# Learned estimates of DFT results for possibly hypothetical materials

ML-DFT-r2SCAN run on Mg2ScAg5 (No. 139) finished: R(550 nm) = 61.2 %
ML-DFT-r2SCAN run on Ca6Sn12Ir3Rh9Pb2 (No. 47) finished: R(550 nm) = 49.1 %
ML-DFT-r2SCAN run on V3Cu (No. 63) finished: R(550 nm) = 55.6 %
ML-DFT-r2SCAN run on Ca3ZnBiPb4 (Pm) finished: R(550 nm) = 61.8 %
ML-DFT-r2SCAN run on HfIrPtZn (No. 119) finished: R(550 nm) = 51.9 %
ML-DFT-r2SCAN run on MgRhTa2 (No. 164) finished: R(550 nm) = 58.0 %
ML-DFT-r2SCAN run on Sc2PMg (No. 166) finished: R(550 nm) = 44.9 %
ML-DFT-r2SCAN run on Mg5Pt6Ga (No. 71) finished: R(550 nm) = 58.2 %
ML-DFT-r2SCAN run on La2Al3SnH2Rh2 (No. 115) finished: R(550 nm) = 48.2 %
ML-DFT-r2SCAN run on VOs2Pt (No. 123) finished: R(550 nm) = 67.0 %
ML-DFT-r2SCAN run on Tm6In2CO (No. 225) finished: R(550 nm) = 53.4 %
ML-DFT-r2SCAN run on Lu8Mn4S3 (No. 12) finished: R(550 nm) = 44.8 %
ML-DFT-r2SCAN run on Sr2ZnPt3As4 (No. 115) finished: R(550 nm) = 38.0 %
ML-DFT-r2SCAN run on Ba2LaIn (P4/mmm) finished: R(550 nm) = 56.0 %
ML-DFT-r2SCAN run on HfZn2Al2 (No. 129) finished: R(550 nm) = 55.8 %
ML-DFT-r2SCAN run on MgPd2Ga2 (No. 15) finished: R(550 nm) = 58.1 %
ML-DFT-r2SCAN run on Sc2NiSn8 (No. 123) finished: R(550 nm) = 67.8 %
ML-DFT-r2SCAN run on SrCuAs (P63/mmc) finished: R(550 nm) = 47.8 %
ML-DFT-r2SCAN run on Hf2Mg29ZrCu2Sn (No. 123) finished: R(550 nm) = 74.1 %
ML-DFT-r2SCAN run on ScTi2Si2 (No. 139) finished: R(550 nm) = 50.2 %
ML-r2SCAN+rVV10 run on Na2LiTlSb2 (Ibam) finished: R(550 nm) = 39.5 %
ML-DFT-r2SCAN run on CaYLa2S4 (P2/m) finished: R(550 nm) = 25.4 %
ML-r2SCAN+rVV10 run on Sn2Te3 (No. 167) finished: R(550 nm) = 47.9 %
ML-DFT-r2SCAN run on Sc2GeAs (No. 166) finished: R(550 nm) = 41.7 %